However they are worded, all statements below give machine-learned estimates of the named method's results, not calculations or measurements. Some random noise has been added.

Next is the Ti_i defect at the boundary between SiGe(001) and a film of amorphous Hf0.7Al0.3O1.59N0.18 (remark: an idealized interface; a learned potential made the glass), where estimated r2SCAN meta-GGA puts the segregation energy (negative when the best interface site is more stable than a site inside the semiconductor) at -0.83 eV.
For Sn(100)/TiSi(001) with Cl impurities at 8.5e14 cm⁻² between film and substrate (remark: this method has passed no lab check, and failed one on pairs that react), the estimated r2SCAN+rVV10 relaxed separation work is about 0.61 J/m2.
What does estimated HSE06 hybrid DFT give for the association energy for neutral pair from neutral constituents (energy released on pairing) of a Ni_Ge-Hf_i pair in zinc blende SiGe (ordered alloy phase)? about 2.57 eV.
The table lists the estimated HSE06 hybrid DFT association energy (energy cost of separating the pair) for neutral pair from neutral constituents for a vacancy of Sr next to Co on Sr's site in tetragonal SrTiO3 (I4/mcm) as 2.73 eV.
Method: estimated HSE06 hybrid DFT; property: binding energy (positive if they attract) (between neutral defects); structure: a complex of a vacancy on the Ga sublattice and Zn in an interstitial position (V_Ga–Zn_i) in CuAu-I ordered InGaAs2 (long-range-ordered alloy); value: 3.7 eV.
Note on F at an interstitial site complexed with Zr at an interstitial site in zinc-blende boron monoarsenide: pair binding energy (energy cost of separating the pair) for neutral pair from neutral constituents with estimated HSE06 hybrid DFT is 1.5 eV.
Question: For a Si substitutional neighboring Cl in an interstitial position in diamond-cubic Ge, what is the pair binding energy for neutral pair from neutral constituents (> 0 is attractive) in estimated HSE06 hybrid DFT? Answer: about 0.6 eV.
Note on Mg on a host lattice site at the boundary between Si(110) and a film of Sr (fcc) (remark: an idealized interface): interfacial dopant segregation energy with estimated r2SCAN meta-GGA is -3.18 eV.
Going by estimated r2SCAN meta-GGA, the segregation energy per dopant atom for the RhGe/Si(001) heterointerface hosting an interstitial vanadium atom (remark: an idealized interface) should be about -1.8 eV.
The entry for a layer of Ta(110) on a substrate of N-terminated Ta2N(-12-11) with 10.8 atoms/nm² of H sandwiched between them (remark: this method has passed no lab check, and failed one on pairs that react) records the estimated r2SCAN+rVV10 work of separation as 3.2 J/m2.
For the Ta(110)/N-terminated Ta2N(-12-11) interface after the addition of Cr at a dose of 3.9e14 cm^-2 (remark: not checked against measurements), estimated r2SCAN meta-GGA gives the relaxed separation work (lower of the values for leaving the impurity on the film or on the substrate) as 4.2 J/m2.
Density functional theory with estimated HSE06 hybrid DFT puts the pair binding energy (positive = bound) for neutral defects for a boron–boron defect pair ($\mathrm{B_{Ge}}$–$\mathrm{B_{Ge}}$) in diamond-cubic germanium (Fd$\bar{3}$m) at -0.4 eV.
